Approximate values from a learned model for known or invented materials

When Ba2LuZrHO5 in Pmma is calculated with ML-HSE06 hybrid DFT, the predicted min. direct gap (incl. SOC) is 4.51 eV. We ran ML-HSE06 hybrid DFT on Mg2NiGe2TeO9 in R-3 and found that its predicted min. direct gap (incl. SOC) is 3.93 eV. We ran ML-HSE06 hybrid DFT on TlAlS2F2 in P21/m and found that its predicted min. direct gap (incl. SOC) is 2.42 eV. We ran ML-r²SCAN+rVV10 on RaCdOTe in P1 and found that its predicted min. direct gap (incl. SOC) is 1.65 eV. We ran ML-HSE06 hybrid DFT on GeIn2Te2Se2 in P1 and found that its predicted min. direct gap (incl. SOC) is 1.48 eV. We ran ML-HSE06 hybrid DFT on Hg2ReO5(OH) in Cm and found that its predicted min. direct gap (incl. SOC) is 3.89 eV. We ran ML-HSE06 hybrid DFT on Mn3Se2S in P-1 and found that its predicted min. direct gap (incl. SOC) is 2.23 eV. When Mg3Zn2Ge2As6 in Cm is calculated with ML-GW (G0W0 from r²SCAN), the predicted min. direct gap (incl. SOC) is 0.99 eV. We ran ML-HSE06 hybrid DFT on Tl2Mn(CN)4 in P21/c and found that its predicted min. direct gap (incl. SOC) is 3.28 eV. When NaBi(SO4)2 in R-3 is calculated with ML-r2SCAN meta-GGA, the predicted min. direct gap (incl. SOC) is 3.81 eV. When Nb2Cr2F15 in Aea2 is calculated with ML-HSE06 hybrid DFT, the predicted min. direct gap (incl. SOC) is 2.66 eV. We ran ML-HSE06 hybrid DFT on Cs3Lu2I9 in P63/mmc and found that its predicted min. direct gap (incl. SOC) is 3.60 eV. When ordered Mg0.5Cd0.5Se in Pna21 is calculated with ML-HSE06 hybrid DFT, the predicted min. direct gap (incl. SOC) is 2.51 eV. When Sr2YAsO6 in R-3 is calculated with ML-HSE06 hybrid DFT, the predicted min. direct gap (incl. SOC) is 5.95 eV. When ordered Ba1.5Ca1.5ZnBiS6 in P21/m is calculated with ML-HSE06 hybrid DFT, the predicted min. direct gap (incl. SOC) is 1.84 eV. When Zn5Si28P4 in P2/m is calculated with ML-r²SCAN+rVV10, the predicted min. direct gap (incl. SOC) is 0.46 eV.